Estimated by a model fitted to DFT

## Pd(111) on a TiAl-ended Ti3AlC(001) substrate
ML-r2SCAN+rVV10 results
remark: this method has passed no lab check, and failed one on pairs that react
interface separation energy: 4.46 J/m^2